Approximate values from a learned model.

ML-r2SCAN run on Zn2YbSi2 (space group I4/mmm), neutral Yb vacancy (VYb), Yb-rich growth conditions finished: defect formation energy = 2.61 eV
ML-r²SCAN+rVV10 run on HgCs2Se (space group Fm-3m), neutral Se vacancy (VSe), Se-rich growth conditions finished: defect formation energy = 3.77 eV
ML-r2SCAN run on Al9Cu2 (space group P21/c), neutral Cu vacancy (VCu), Cu-rich growth conditions finished: defect formation energy = 0.88 eV
ML-r2SCAN run on Ag7Pd (space group I4mm), neutral Ag vacancy (VAg), Ag-rich growth conditions finished: defect formation energy = 0.83 eV
ML-r2SCAN run on GaHg2AgS4 (space group I-42m), neutral Hg vacancy (VHg), Hg-rich growth conditions finished: defect formation energy = 2.02 eV
ML-r2SCAN run on Y8NTe4S3 (space group R-3m), neutral N vacancy, N-rich finished: defect formation energy = 4.09 eV
ML-r2SCAN run on strontium tellurate (space group I41md), neutral Sr vacancy (VSr), Sr-rich growth conditions finished: defect formation energy = 10.76 eV
ML-r2SCAN run on Ta2TmN4 (space group Pnma), neutral N vacancy (VN), N-rich growth conditions finished: defect formation energy = 3.19 eV
ML-r²SCAN+rVV10 run on Ag2GeSiTe4 (space group I-4), neutral Ge vacancy (VGe), Ge-rich growth conditions finished: defect formation energy = 0.30 eV
ML-r2SCAN run on GaEr2Se (space group Cmcm), neutral Se vacancy (VSe), Se-rich growth conditions finished: defect formation energy = 4.79 eV
ML-r²SCAN+rVV10 run on LuCa3NaAs2Se2 (space group P21/c), neutral Se vacancy (VSe), Se-rich growth conditions finished: defect formation energy = 5.26 eV
ML-r2SCAN run on NiCuZr8Hf2 (space group P4/mmm), neutral Zr vacancy (VZr), Zr-rich growth conditions finished: defect formation energy = 2.16 eV
ML-r²SCAN+rVV10 run on AlInZnSe4 (space group I-4), neutral Se vacancy (VSe), Se-rich growth conditions finished: defect formation energy = 2.70 eV
ML-r2SCAN run on In16U15Th16 (space group I-43m), neutral In vacancy (VIn), In-rich growth conditions finished: defect formation energy = 2.34 eV
ML-r2SCAN run on Rh2SrAs2 (space group P21/c), neutral Sr vacancy (VSr), Sr-rich growth conditions finished: defect formation energy = 3.58 eV
ML-r2SCAN run on Ru2Tc6H (space group Pmm2), neutral Tc vacancy (VTc), Tc-rich growth conditions finished: defect formation energy = 2.21 eV
ML-r2SCAN run on U2Ra3N6 (space group I4/mmm), neutral Ra vacancy (VRa), Ra-rich growth conditions finished: defect formation energy = 3.90 eV
ML-r2SCAN run on Ti2CdBaO6 (space group I4mm), neutral Cd vacancy (VCd), Cd-rich growth conditions finished: defect formation energy = 4.86 eV
ML-r²SCAN+rVV10 run on Mg2GeSe4 (space group Pnma), neutral Se vacancy, Se-rich finished: defect formation energy = 1.79 eV
ML-r2SCAN run on AlLaSr2O5 (space group C2), neutral Al vacancy (VAl), Al-rich growth conditions finished: defect formation energy = 10.76 eV
ML-r2SCAN run on Ni2SnCa (space group Immm), neutral Ca vacancy (VCa), Ca-rich growth conditions finished: defect formation energy = 2.71 eV
ML-r2SCAN run on Co3RuB5 (space group I41/amd), neutral Ru vacancy, Ru-rich finished: defect formation energy = 1.98 eV
ML-r2SCAN run on ScAl4N5 (space group R3m), neutral N vacancy, N-rich finished: defect formation energy = 4.52 eV
ML-r2SCAN run on IrGa2O5 (space group C2/m), neutral O vacancy (VO), O-rich growth conditions finished: defect formation energy = 3.07 eV
ML-r2SCAN run on Ta4CN (space group P-3m1), neutral Ta vacancy (VTa), Ta-rich growth conditions finished: defect formation energy = 2.93 eV
ML-r²SCAN+rVV10 run on Sn3GeBi4Se16 (space group P21212), neutral Se vacancy, Se-rich finished: defect formation energy = 0.48 eV
ML-r2SCAN run on Hf3N (space group R-3c), neutral N vacancy (VN), N-rich growth conditions finished: defect formation energy = 4.13 eV
ML-r2SCAN run on Sn2Ti5C3 (space group P-1), neutral C vacancy (VC), C-rich growth conditions finished: defect formation energy = 2.87 eV
ML-r2SCAN run on Be2Cu3Th3Si (space group P-62m), neutral Cu vacancy (VCu), Cu-rich growth conditions finished: defect formation energy = 1.09 eV
ML-r2SCAN run on MgAu2O4 (space group I41), neutral O vacancy, O-rich finished: defect formation energy = 2.09 eV
ML-r2SCAN run on Al4CuO8H3 (space group R-3m), neutral O vacancy (VO), O-rich growth conditions finished: defect formation energy = 5.28 eV
ML-r²SCAN+U run on CuBa2TeO6 (space group C2/m), neutral O vacancy (VO), O-rich growth conditions finished: defect formation energy = 2.84 eV